Surrogate-model predictions

- Pd₂Si(10-10) (P-62m)/BAs(110) (F-43m) stack: ML-r2SCAN+rVV10 (remark: this method failed a lab check: work of separation) work of separation 1.98 J m⁻²
- LaFeO₃(100) (Pnma)/ZnAl₂O₄(110) (Fd-3m) stack: ML-r2SCAN+rVV10 work of separation 3.09 J m⁻²
- ScPt(110) (Pm-3m)/K₃AuO(110) (Pm-3m) stack: ML-r2SCAN+rVV10 (remark: this method failed a lab check: work of separation) work of separation 1.21 J m⁻²
- WC(10-10) (P-6m2)/Ca₄As₂O(103) (I4/mmm) stack: ML-r2SCAN+rVV10 (remark: this method failed a lab check: work of separation) work of separation 2.15 J m⁻²